Output of a DFT surrogate for materials that may not exist (not calculations):

With ML-r²SCAN, we obtain for In4Ni2Ge3Mo6Ru5 [R-3m] a bulk modulus of 201 GPa. With ML-r²SCAN and r²SCAN+rVV10, we obtain for Na2HgSiTe4 [I-42m] an electronic permittivity of 8. Calculations on amorphous W59Ta30Y11 oxide with ML-r²SCAN+rVV10 (remark: a learned potential made the glass) yield a formation energy of -2.6 eV/atom. Calculations on the (110) facet of AlGaLi₂Te₄ [I-4, #82] with ML-RPBE yield an adsorption energy of S by RPBE of 0.0 eV. Calculations on AsCaFe₃Mn₄O₁₇ [C2/c, #15] with ML-r²SCAN+U (remark: without LO-TO splitting) yield a top optical phonon of 771 cm⁻¹. Calculations on BiOsTe [P2₁/c, #14] with ML-r²SCAN yield a shear modulus of 77 GPa. Calculations on C₂WZr₄ [Cmcm, #63] with ML-r²SCAN (remark: without LO-TO splitting) yield a top optical phonon of 563 cm⁻¹. With ML-r²SCAN+rVV10, we obtain for amorphous 54HfO₂-21.9Al₂O₃-18.2La₂O₃-5.8Ta₂O₅ (mol%) (remark: a learned potential made the glass) a Young's modulus of 117 GPa.